crystal  space group  case  theory  result
(2 1 1) Cr2Ge surface  Pnma, No. 62  -  an ML model of the study of adsorption in HSE06 (starting from r²SCAN's structures)  NH adsorption energy (HSE06) -0.64 eV
La2Sr4C9  R-3m  (02-21) surface  an ML model of the study of adsorption in HSE06+D4 (starting from r²SCAN's structures)  ΔE_F* (HSE06+D4) -2.48 eV
(0 1 0) YCl3·6H2O surface  P2/c, No. 13  -  ML-r2SCAN meta-GGA  ΔE_ads(OOH) at the r²SCAN level 4.52 eV
Mn2Sb3Te  Pm  (012) surface  ML-RPBE  RPBE-calculated oxygen adsorption energy ΔE_O* 0.61 eV
(1 0 5) BiLuO4 surface  I41/amd, No. 141  -  an ML model of the study of adsorption in HSE06+D4 (starting from r²SCAN+rVV10's structures)  ΔE_S* (HSE06+D4) 0.06 eV
(0001) O3PbSn surface  R-3, No. 148  -  an ML model of the study of adsorption in HSE06+D4 (starting from r²SCAN's structures)  energy of adsorption of OH from the D4-corrected HSE06 hybrid functional 2.37 eV
(0 0 1) AlLa3Pd3Ru3Y2 surface  P-42m, No. 111  -  ML-RPBE  RPBE-calculated hydrogen adsorption energy ΔE_H* -0.44 eV
CaAl6  I4/mmm  (100) surface  an ML model of the study of adsorption in HSE06 (starting from r²SCAN+rVV10's structures)  S adsorption energy (HSE06) -2.10 eV